Predictions of a model fitted to DFT for possibly hypothetical materials (not simulated directly):

ML-r2SCAN+rVV10 run on MoSe4W in Cmm2, orthorhombic, neutral vacancy on the W sublattice (V_W), W-rich limit finished: defect formation enthalpy ΔH_f = 5.67 eV